Estimates, from a fitted model

For each compound: ML-estimated fundamental band gap [electronvolts]; ML-estimated melting point [kelvin]; ML-estimated Debye temperature [kelvins]
SrCuSO: 1.43 1318 304
Ag2BeSnSe4: 1.63 1117 202
Cs4CoS4F3 (space group P21/c): 2.15 782 166
Cs2SnI4.8Br1.2: 1.42 725 101
Cu3NbS3.93Se0.07: 2.57 1416 289
Cs2Pt0.9Pd0.1Cl6: 2.02 757 132
Cr2TiO8: 1.82 964 384
Na(PtO2)2 (space group P-1): 0.90 1354 288
Tl2Cu2GeS4: 1.80 951 220
Cd4GeS6Co0.0045Fe0.0005: 2.50 1310 226
LaSi3N4O: 4.91 2091 626
Li2SWO6 (space group P21/c): 4.40 921 339
PbBi0.45Sb1.55Te4: 0.21 844 163
BaNa2Sn0.6Si0.4S4: 3.34 1266 245
NdFe(BiS3)2: 0.58 1258 235
CDyS2: 2.40 1466 287
SiAg2S3: 2.77 1025 221
Ca2Sb2S7: 1.97 944 252
Gd0.48Y0.52H3: 2.50 1342 439
Cu2Sn0.8Si0.2S3: 1.27 1088 297
KGdSe2O6: 4.85 1115 270
Cu2SeS2.4O0.6: 1.47 831 278
NaDy2AgSe4 (space group Cmcm): 1.88 1483 214
K2NbNaSe4: 2.43 996 156